# Properties predicted by machine learning for materials that may not exist (not first-principles results)

Calculations on the ZnB10O5(11-22) surface (No. 162) (from the bulk band edges) with ML-HSE06 yield a valence band maximum below the vacuum level of 5.86 eV.
With ML-HSE06, we obtain for the BaLaNbO5(10-1) surface (No. 1) (from the bulk band edges) a valence band maximum below the vacuum level of 5.85 eV.